Rough figures, taken from calculations and perturbed at random.

Going by approximate HSE, the pair binding energy (isolated defects minus complex) for neutral defects for oxygen-site fluorine next to oxygen-site fluorine in rutile SnO2 (P42/mnm) should be -0.21 eV.
Modelling Ge on Si's site next to Sc on Si's site in 4H-SiC (P63mc) with approximate HSE, one finds that the pair binding energy (isolated defects minus complex) for neutral defects is -0.1 eV.
Going by approximate HSE, the pair binding energy (isolated defects minus complex) for neutral defects for silicon-site aluminum next to silicon-site aluminum in 4H-SiC should be 0.3 eV.
For reference, the approximate HSE pair binding energy (isolated defects minus complex) for neutral defects for a silicon-on-carbon antisite next to a silicon-on-carbon antisite in 4H-SiC is 0.18 eV.
The approximate HSE functional places the pair binding energy (isolated defects minus complex) for neutral defects for zinc-site lithium next to zinc-site gallium in wurtzite ZnO (P63mc) (remark: a level of Li_Zn(0) may be missing; Li_Zn probably holds its hole too weakly here) at 2.76 eV.
Using approximate HSE, we find that the pair binding energy (isolated defects minus complex) for neutral defects for Al on La's site next to Ge on La's site in hexagonal La2O3 (P-3m1) is 0.03 eV.
The approximate HSE data give the pair binding energy (isolated defects minus complex) for neutral defects for gallium-site copper next to an arsenic-on-gallium antisite in ZB GaAs as 2.06 eV.
Turning to lithium at an interstitial site next to silicon-site tin in alpha-quartz SiO2 (P3221), the approximate HSE pair binding energy (isolated defects minus complex) for neutral defects amounts to 2.62 eV.
